Estimates for ideal, clean interfaces

Compound, Theory, Remark, Work of separation [J m-2]
orthorhombic Y3Ge4(001) with a hexagonal TaSi2(10-11) overlayer, surrogate r2SCAN+rVV10, -, 2.32
Ta(110)–scheelite-structured CaMoO4(001) interface, surrogate r2SCAN+rVV10, this method failed a lab check: a work of adhesion's change between two substrates, 2.26
cubic Fe4N(100) with a cubic LaPb3(100) overlayer, surrogate r2SCAN+rVV10, -, 2.38
I4/mmm NbGa3(112) on Im-3m Li(100), surrogate r2SCAN+rVV10, -, 1.86
cubic Rb2PtCl6(100) with a cubic LuPd(100) overlayer, surrogate r2SCAN+rVV10, this method failed a lab check: work of separation, 1.93
SiO2(100) (P41212) with a tetragonal Ta5Si3(110) overlayer, surrogate r2SCAN+rVV10, this method failed a lab check: work of separation, 2.74
trigonal Ta2C(10-10) with an orthorhombic Ni2Ge(001) overlayer, surrogate r2SCAN+rVV10, -, 5.24
Pt(111) on SrMoO4(112) (scheelite structure), surrogate r2SCAN+rVV10, this method failed a lab check: a work of adhesion's change between two substrates, 0.76
orthorhombic FeSe2(101) with a tetragonal AgAlS2(101) overlayer, surrogate r2SCAN+rVV10, -, 0.46
C40 TaGe2(10-11) with an orthorhombic Ru2Si(100) overlayer, surrogate r2SCAN+rVV10, -, 4.39
cubic Cu3NbSe4(110) with a cubic KTaO3(110) overlayer, surrogate r2SCAN+rVV10, -, 0.93
cubic InSb(110) with a Heusler Co2FeSi(110) overlayer, surrogate r2SCAN+rVV10, this method failed a lab check: work of separation, 1.79
Pnma PrScO3(001) on Fm-3m K2Te(110), surrogate r2SCAN+rVV10, -, 0.7
cubic LaSn3(100) with a CsCl-type YbIn(110) overlayer, surrogate r2SCAN+rVV10, -, 1.56
orthorhombic BaMgF4(010) with a hexagonal SrPd5(10-10) overlayer, surrogate r2SCAN+rVV10, this method failed a lab check: work of separation, 0.57
cubic Ba3SnO(100) with a cubic NiAl(110) overlayer, surrogate r2SCAN+rVV10, -, 1.64